Rough figures, taken from calculations and perturbed at random

- diamond (C), vacancy: approximate HSE06 hybrid DFT transition level above valence band (+2/+1) 0.39 eV
- hexagonal La2O3 (P-3m1), N on O's site next to N on O's site: approximate HSE06 hybrid DFT (remark: a level of N_O–N_O may be missing) transition level above valence band (+3/+2) 2.82 eV